Learned estimates of DFT results for known or invented materials (not first-principles results):

| formula | symmetry | theory | result |
|---|---|---|---|
| LiAcPH | P4/nmm | ML-r²SCAN | m_h* (DOS) 1.40 m₀ |
| LuAuMg | P-62m | ML-r²SCAN | fraction of daylight transmitted by a 10-nm-thick film 27.2 % |
| Ru2IrSc3 | P4/mmm | ML-r²SCAN | mass density 9.06 g/cm3 |
| AgGaAl4S8 | P-42m | ML-r2SCAN shifted to the HSE06 gap | refractive index at a wavelength of 589 nm 2.28 |